Surrogate-model predictions

When a film of LiPb(10$\bar{1}$1) on monoclinic HfO$_{2}$(10$\bar{1}$) is calculated with estimated r2SCAN+rVV10 (remark: this method failed a lab check: work of separation), the work of separation is 1.47 J/m^2.
We ran estimated r2SCAN+rVV10 on a film of V$_{6}$Si$_{5}$(011) on Ge$_{4}$As$_{2}$Te$_{7}$(0001) (remark: this method failed a lab check: work of separation) and found that its work of separation is 1.35 J/m^2.
When Cmcm HfGe2(010) on I-43d Y2C3(100) is calculated with estimated r2SCAN+rVV10, the work of separation is 2.49 J/m^2.
When Fm-3m Th(111) on R3m InSe(0001) is calculated with estimated r2SCAN+rVV10 (remark: this method failed a lab check: work of separation), the work of separation is 1.32 J/m^2.
We ran estimated r2SCAN+rVV10 on P6322 BaAl2O4(0001) on Pnma GdAlO3(110) and found that its work of separation is 2.37 J/m^2.
We ran estimated r2SCAN+rVV10 on Pbca ZnAs(100) on F-43m BN(110) and found that its work of separation is 0.48 J/m^2.
We ran estimated r2SCAN+rVV10 on P6/mmm ThIr5(10-10) on Fm-3m Cu(110) and found that its work of separation is 3.6 J/m^2.
When Pnma Nb2C(100) on Im-3m Fe(100) is calculated with estimated r2SCAN+rVV10, the work of separation is 3.63 J/m^2.
We ran estimated r2SCAN+rVV10 on a film of Ru$_{2}$Si(010) on FeCo(110) and found that its work of separation is 4.62 J/m^2.
We ran estimated r2SCAN+rVV10 on a film of SrTl(110) on NbPd$_{3}$(112) and found that its work of separation is 2.46 J/m^2.
When a film of hexagonal Co(0001) on WB$_{2}$(0001) is calculated with estimated r2SCAN+rVV10, the work of separation is 5.36 J/m^2.
We ran estimated r2SCAN+rVV10 on a film of BaSe(100) on trigonal SiO$_{2}$(10$\bar{1}$1) and found that its work of separation is 1.47 J/m^2.
We ran estimated r2SCAN+rVV10 on a film of YPd$_{3}$(100) on Sn(110) and found that its work of separation is 3.01 J/m^2.
We ran estimated r2SCAN+rVV10 on a film of BaS$_{3}$(100) on ThCu$_{2}$P$_{2}$(0001) and found that its work of separation is 0.78 J/m^2.
When a Pb(111) coating on SiO$_{2}$(101) (α-cristobalite type) is calculated with estimated r2SCAN+rVV10 (remark: this method failed a lab check: a work of adhesion's change between two substrates), the work of separation is 0.21 J/m^2.
We ran estimated r2SCAN+rVV10 on a film of Ti$_{5}$Si$_{4}$(100) on Zr(10$\bar{1}$1) and found that its work of separation is 4.17 J/m^2.